Learned estimates of DFT results for known or invented materials (not first-principles results)

When non-crystalline La-Zr-O (cation ratio La:Zr = 74:26) is calculated with ML-r2SCAN+rVV10 (remark: a learned potential made the glass), the Young's modulus is 89 GPa. When non-crystalline B-Ba-Si-O (cation ratio B:Ba:Si = 58:31:11) is calculated with ML-r2SCAN+rVV10 (remark: a learned potential made the glass), the Young's modulus is 43.3 GPa. When non-crystalline Y-Si-Hf-Ge-O (cation ratio Y:Si:Hf:Ge = 50:27:14:9) is calculated with ML-r2SCAN+rVV10 (remark: a learned potential made the glass), the Young's modulus is 104 GPa. When amorphous cobalt-nickel-boron (82 at.% Co, 4 at.% Ni and 14 at.% B) is calculated with ML-r2SCAN meta-GGA (remark: a learned potential made the glass; the modulus is about 15% above a fully relaxed glass's), the Young's modulus is 164 GPa. We ran ML-r2SCAN+rVV10 on amorphous Ge44Te37Se19 (remark: a learned potential made the glass) and found that its Young's modulus is 25.8 GPa. When non-crystalline Ti-Al-La-Zr-O (cation ratio Ti:Al:La:Zr = 43:36:12:9) is calculated with ML-r2SCAN+rVV10 (remark: a learned potential made the glass), the Young's modulus is 126 GPa. When non-crystalline Si25.3La13.6O40.9N20.1 is calculated with ML-r2SCAN+rVV10 (remark: a learned potential made the glass), the Young's modulus is 99 GPa. We ran ML-r2SCAN+rVV10 on non-crystalline aluminum-germanium-selenium (47 at.% Al, 18 at.% Ge and 35 at.% Se) (remark: a learned potential made the glass) and found that its Young's modulus is 63 GPa. When amorphous Sn52In20Ga17Zn11 oxide is calculated with ML-r2SCAN+rVV10 (remark: a learned potential made the glass), the Young's modulus is 122 GPa. We ran ML-r2SCAN+rVV10 on amorphous Si80Co20 oxide (remark: a learned potential made the glass) and found that its Young's modulus is 64 GPa. We ran ML-r2SCAN+rVV10 on non-crystalline germanium-silicon-tellurium-selenium (24 at.% Ge, 6 at.% Si, 25 at.% Te and 45 at.% Se) (remark: a learned potential made the glass) and found that its Young's modulus is 16.8 GPa. When amorphous Te41La31Hf28 oxide is calculated with ML-r2SCAN+rVV10 (remark: a learned potential made the glass), the Young's modulus is 65 GPa. When amorphous TiO₂–TeO₂–ZrO₂ (81 mol% TiO₂, 13 mol% TeO₂, 6 mol% ZrO₂) is calculated with ML-r2SCAN+rVV10 (remark: a learned potential made the glass), the Young's modulus is 106 GPa. When amorphous Ti50N33Nb17 is calculated with ML-r2SCAN meta-GGA (remark: a learned potential made the glass; the modulus is about 15% above a fully relaxed glass's), the Young's modulus is 193 GPa. When non-crystalline Si0.636C0.364:H (12 at.% H, 2.591 g/cc) is calculated with ML-r2SCAN+rVV10 (remark: a learned potential made the glass), the Young's modulus is 191 GPa. We ran ML-r2SCAN+rVV10 on non-crystalline Zr31La4.2O57.6N7.1 (remark: a learned potential made the glass) and found that its Young's modulus is 132 GPa. We ran ML-r2SCAN meta-GGA on amorphous niobium-phosphorus (83 at.% Nb and 17 at.% P) (remark: a learned potential made the glass; the modulus is about 15% above a fully relaxed glass's) and found that its Young's modulus is 147 GPa. We ran ML-r2SCAN+rVV10 on non-crystalline strontium-antimony-tellurium (46 at.% Sr, 26 at.% Sb and 28 at.% Te) (remark: a learned potential made the glass) and found that its Young's modulus is 33.4 GPa. When non-crystalline Hf-Nb-Ta-O (cation ratio Hf:Nb:Ta = 60:23:17) is calculated with ML-r2SCAN+rVV10 (remark: a learned potential made the glass), the Young's modulus is 120 GPa. We ran ML-r2SCAN+rVV10 on non-crystalline Al-La-Hf-Ta-O (cation ratio Al:La:Hf:Ta = 73:12:9:6) (remark: a learned potential made the glass) and found that its Young's modulus is 134 GPa. We ran ML-r2SCAN+rVV10 on non-crystalline Hf23.7Y6.7Zr4.9O59.5N5.2 (remark: a learned potential made the glass) and found that its Young's modulus is 143 GPa. We ran ML-r2SCAN+rVV10 on non-crystalline gallium-germanium-sulfur (27 at.% Ga, 25 at.% Ge and 48 at.% S) (remark: a learned potential made the glass) and found that its Young's modulus is 51.1 GPa. When amorphous Ge13S87 is calculated with ML-r2SCAN+rVV10 (remark: a learned potential made the glass), the Young's modulus is 10.6 GPa. When amorphous cobalt-nickel-aluminum-silicon (75 at.% Co, 13 at.% Ni, 4 at.% Al and 8 at.% Si) is calculated with ML-r2SCAN meta-GGA (remark: a learned potential made the glass; the modulus is about 15% above a fully relaxed glass's), the Young's modulus is 155 GPa. When non-crystalline tungsten-nickel-nitrogen (54 at.% W, 33 at.% Ni and 13 at.% N) is calculated with ML-r2SCAN meta-GGA (remark: a learned potential made the glass; the modulus is about 15% above a fully relaxed glass's), the Young's modulus is 202 GPa. When non-crystalline aluminum-antimony-selenium (19 at.% Al, 22 at.% Sb and 59 at.% Se) is calculated with ML-r2SCAN+rVV10 (remark: a learned potential made the glass), the Young's modulus is 25.3 GPa. We ran ML-r2SCAN+rVV10 on amorphous Zn58Si27W15 oxide (remark: a learned potential made the glass) and found that its Young's modulus is 69 GPa. We ran ML-r2SCAN+rVV10 on non-crystalline Ti-Si-W-Sn-O (cation ratio Ti:Si:W:Sn = 35:35:21:9) (remark: a learned potential made the glass) and found that its Young's modulus is 61 GPa. When amorphous tungsten-zinc (66 at.% W and 34 at.% Zn) is calculated with ML-r2SCAN meta-GGA (remark: a learned potential made the glass; the modulus is about 15% above a fully relaxed glass's), the Young's modulus is 177 GPa. We ran ML-r2SCAN+rVV10 on non-crystalline Zr30.6Ca6.7O52N10.7 (remark: a learned potential made the glass) and found that its Young's modulus is 128 GPa. We ran ML-r2SCAN+rVV10 on non-crystalline Ti-Si-Lu-O (cation ratio Ti:Si:Lu = 44:36:20) (remark: a learned potential made the glass) and found that its Young's modulus is 93 GPa. When amorphous W57P26Ti12Ta5 is calculated with ML-r2SCAN meta-GGA (remark: a learned potential made the glass; the modulus is about 15% above a fully relaxed glass's), the Young's modulus is 212 GPa.